Machine-learning estimates, not calculations

Q: What does ML-predicted HSE06 give for the first-neighbour pair formed by the Si-on-Zr substitution and the Al_Zr substitutional defect in monoclinic ZrO2?
A: The stabilization energy of the pair in Al_Zr(0) + Si_Zr(0) → Al_Zr–Si_Zr(0) is 0.79 eV.

Task: estimate the estimated HSE06 result for a complex of a missing oxygen atom and a lithium interstitial in polar orthorhombic HfO2.
Answer: pair binding energy (v_O(0) + Li_i(+1) → v_O–Li_i(+1)) 0.68 eV

Task: estimate the ML-estimated HSE06 result for the nearest-neighbour pair of the Cu_i defect and substitutional Sn on the Al site in alpha-Al2O3.
Answer: binding energy (positive if they attract) (Fermi level at mid-gap) -0.27 eV

Task: estimate the surrogate HSE06 result for a single P atom replacing C with a single Te atom replacing Si as its nearest neighbour in 4H-SiC.
Answer: complex binding energy with E_F at the valence band's top -1.21 eV

Q: What does ML-estimated HSE06 give for a Ba atom occupying an In site next to the In vacancy in crystalline InGaZnO4, with Ga and Zn ordered in rows?
A: The binding energy with the Fermi level at the conduction band's bottom is -0.53 eV.

Task: estimate the ML-predicted HSE06 result for the first-neighbour pair formed by the La_Ga substitutional defect and the H_i defect in wurtzite GaN.
Answer: complex binding energy with E_F at mid-gap 0.66 eV

Task: estimate the ML-estimated HSE06 result for the N vacancy paired with the Be interstitial at nearest-neighbour distance in wurtzite AlN [P63mc].
Answer: binding energy (positive if they attract) (v_N(+1) + Be_i(0) → v_N–Be_i(+1)) 2.04 eV

Q: What does estimated HSE give for interstitial Fe next to interstitial vanadium (V, which isn't a vacancy) in diamond cubic Si [Fd-3m]?
A: The binding energy of the complex for Fermi level at the valence band maximum (positive means attraction) is -0.19 eV.

Q: What does ML-estimated HSE06 give for an extra C atom between lattice sites with an interstitial Li atom as its nearest neighbour in Ge-I?
A: The E_B (neutral) is 1.03 eV.

Task: estimate the estimated HSE06 result for Zn substituting for Si and the B_Si substitutional defect on neighbouring sites in α-quartz SiO2.
Answer: fixed-charge binding energy for B_Si(-1) + Zn_Si(-2) → B_Si–Zn_Si(-3) -1.76 eV